Surrogate-model predictions

ScGe(010) [Cmcm] on a BaGeF6(01-12) [R-3m] substrate
functional: estimated r2SCAN+rVV10
remark: this method failed a lab check: work of separation
work of separation W_sep: 0.95 J/m^2

NaInS2(10-14) [R-3m] on a CsHgF3(110) [Pm-3m] substrate
functional: estimated r2SCAN+rVV10
work of separation W_sep: 0.79 J/m^2

Fm-3m NbC(100) on P63/mmc CuScO2(10-10)
functional: estimated r2SCAN+rVV10
remark: this method failed a lab check: work of separation
work of separation W_sep: 1.27 J/m^2

TaIr3(111) [Pm-3m] on a CoSn(20-21) [P6/mmm] substrate
functional: estimated r2SCAN+rVV10
work of separation W_sep: 3.83 J/m^2

BN(110) (zinc blende structure)–La(111) interface
functional: estimated r2SCAN+rVV10
remark: this method failed its lab check
work of separation W_sep: 1.77 J/m^2

Sr3As4(110) [Fdd2] on a BaHfN2(001) [P4/nmm] substrate
functional: estimated r2SCAN+rVV10
work of separation W_sep: 0.89 J/m^2

P4/mmm MnPt(101) on Pa-3 MgSe2(100)
functional: estimated r2SCAN+rVV10
remark: this method failed a lab check: work of separation
work of separation W_sep: 1.49 J/m^2

NaBr(110) [Fm-3m] on a MgTe2(110) [Pa-3] substrate
functional: estimated r2SCAN+rVV10
work of separation W_sep: 0.35 J/m^2

MgAu(100) [Pm-3m] on an YPt2(111) [Fd-3m] substrate
functional: estimated r2SCAN+rVV10
work of separation W_sep: 2.96 J/m^2

Fm-3m ZrC(100) on F-43m BAs(110)
functional: estimated r2SCAN+rVV10
remark: this method failed a lab check: work of separation
work of separation W_sep: 2.13 J/m^2

ZnO(11-20) [P6_3mc] on a CaPtF6(01-12) [R-3] substrate
functional: estimated r2SCAN+rVV10
work of separation W_sep: 0.96 J/m^2

TaB2(10-12) [P6/mmm] on a LaCuOS(001) [P4/nmm] substrate
functional: estimated r2SCAN+rVV10
remark: this method failed a lab check: work of separation
work of separation W_sep: 2.78 J/m^2

NbPd3(001) [I4/mmm] on a NdTe(100) [Fm-3m] substrate
functional: estimated r2SCAN+rVV10
work of separation W_sep: 2.34 J/m^2

TiSi(110) [Pnma] on a HfSi2(001) [Cmcm] substrate
functional: estimated r2SCAN+rVV10
work of separation W_sep: 2.38 J/m^2

SnS(100) [Pnma] on an AgAlSe2(103) [I-42d] substrate
functional: estimated r2SCAN+rVV10
work of separation W_sep: 0.34 J/m^2

ScPt(111) [Pm-3m] on a Ti2C(111) [Fd-3m] substrate
functional: estimated r2SCAN+rVV10
work of separation W_sep: 3.8 J/m^2